crystal & space group & functional & result \\
\hline
Sr4BiAsBr2 & P2/m & ML-r2SCAN shifted to the HSE06 gap + spin-orbit coupling & long-wavelength refractive index 2.5 \\
Sc12Mn6In3SnPd9 & P4/mmm & ML-r2SCAN meta-GGA & electronic density of states at the Fermi level N(E_F) 0.55 per eV per atom \\
Ta-Nb-Mn compound Ta4Nb3Mn & P4/mmm & ML-r2SCAN meta-GGA & resistivity × MFP along the best axis 4.8 ×10⁻¹⁶ Ω m² \\
SrCa3Cd2O6 (strontium calcium cadmium oxide) & Pca21 & ML-r2SCAN meta-GGA & elastic modulus c12 75 GPa \\